Surrogate-model predictions (not first-principles results):

We ran ML-r²SCAN with HSE06 band edges on Hf2Pd on AlN(0001) (remark: this method failed a lab check) and found that its φ_Bn is 2.88 eV.